* Ba(PBr6)Cl (R3m): ML-r²SCAN shifted to the HSE06 gap Δn (long-wavelength limit) 0.039
* Rb2K2RuO4 (C2/m): ML-r²SCAN shifted to the HSE06 gap Δn (long-wavelength limit) 0.262